Predictions of a model fitted to DFT for real and hypothetical materials

ML-r²SCAN+rVV10 run on interface between Sn(100) and C-terminated Ti3AlC(001) (remark: this method failed a lab check) finished: work of separation = 1.85 J/m²
ML-r²SCAN+rVV10 run on interface between K(110) and SnO2(110) (remark: this method failed a lab check) finished: work of separation = 1.50 J/m²
ML-r²SCAN+rVV10 run on Rh(001) on RuSi(110) (caesium chloride structure) (remark: this method failed a lab check) finished: work of separation = 4.90 J/m²
ML-r²SCAN+rVV10 run on interface between Na(110) and Y2SiO5(−111) (remark: this method failed a lab check) finished: work of separation = 0.65 J/m²
ML-r²SCAN+rVV10 run on interface between Ag(111) and ZnGa2O4(001) (remark: this method failed a lab check) finished: work of separation = 0.95 J/m²
ML-r²SCAN+rVV10 run on interface between Ni(111) and IrSi(011) (remark: this method failed a lab check) finished: work of separation = 3.78 J/m²
ML-r²SCAN+rVV10 run on interface between RuAl(110) and CaSnO3(001) (remark: this method failed a lab check) finished: work of separation = 2.27 J/m²
ML-r²SCAN+rVV10 run on Fe(110) on CoSi(001) (FeSi structure) (remark: this method failed a lab check) finished: work of separation = 4.13 J/m²